At the ML-r²SCAN+rVV10 with HSE06 band edges level, I4/mmm Hf3Te2(001) on Fm-3m MgO(100), fit 2 (remark: this method failed a lab check) shows an electron barrier of 4.56 eV. At the ML-r²SCAN, quasi-harmonic to first order level, Sr2RhC2 (P-3m1) shows a mean linear thermal expansion at 300 K by r2SCAN of 10.6 10⁻⁶/K. According to ML-HSE, the (101) surface of CaMoO4 (I41/amd) (from the bulk band edges) has an ionization potential of 7.36 eV. At the ML-r²SCAN level, the (001) triclinic Rb₂W₄O₇ surface (P1̄) (from the bulk band edges) shows an ionization potential of 1.88 eV. At the ML-r²SCAN level, tetragonal La₂Rh₄Sn₃Ge (P4̄m2) shows an estimated band gap of 0.00 eV. According to ML-r²SCAN+rVV10, ML SnS₂ contacted by Y (0001) has a unrelaxed work of separation of 8.66 J/m². According to ML-r²SCAN, orthorhombic Sc₁₁Ni₄Mg₉ (Cmmm) has a plasma frequency of 2.54 eV. According to ML-r²SCAN+rVV10, CuGaSe₂ (110) (I4̄2d) covered by Cu₂SnTe₃ (121) (Imm2) (remark: this method failed a lab check) has a work of separation of 0.62 J/m².